1. rhombohedral SrMn(AsO4)2 in R-3, (10-17) slab, from the bulk band edges: ML-HSE06 valence band maximum below the vacuum level 9.0 eV